| Formula | Space group | Functional | Bulk modulus [GPa] |
|---|---|---|---|
| trigonal MgCdZnO3 | P3m1, trigonal | ML-r2SCAN+U | 127 |